Estimates from a network trained on simulations for materials that may not exist (not calculations).

crystal & space group & system & theory & remark & result \\
\hline
Sr2LiBr3 & #11 & neutral missing Br atom, Br-rich conditions & ML-r²SCAN+rVV10 & - & E_form 4.2 eV \\
MnV2PtO7 & #70 & one platinum and one vanadium atom with their lattice sites swapped, charge: 0 & ML-r²SCAN+U & - & formation energy of a pair of neighbouring anti-site defects 1.8 eV \\
amorphous Sb43As17Te33S7 & - & - & ML-r²SCAN+rVV10 & a learned potential made the glass & density 5.7 g/cm3 \\
Ac2SiI2 & R-3m & - & ML-HSE06 & - & predicted energy gap 0.8 eV \\
BaMg3Cu2WO10 & #156 & - & ML-PBEsol+U & - & static relative permittivity 25 \\
BaGaF5 & P212121 & - & ML-HSE06 & - & predicted energy gap 8.5 eV \\
Be2Fe/ZnO(000-1) & - & - & ML-r2SCAN & - & interface energy -2.4 J m-2 \\
CsRb7As8Se16 & #97 & temperature: 300 & ML-r2SCAN & - & κL (avg., isotopically pure, 300 K, r2SCAN-BTE) 0.30 W/mK \\